crystal	space group	case	method	impurity solution energy relative to its pure element [eV]
Mg	Fm-3m	dilute Y solute	ML-r2SCAN meta-GGA	0.11